Predictions of a model fitted to DFT for possibly hypothetical materials (not calculations).

* TiSi₂(111) (Fddd)/trigonal ZrSe₂(0001): ML-r²SCAN+rVV10 (remark: this method failed a lab check) work of separation 0.42 J/m²
* rhombohedral KTbS₂(10-14)/wurtz-kesterite Ag₂ZnSiS₄(010): ML-r²SCAN+rVV10 (remark: this method failed a lab check) work of separation 0.57 J/m²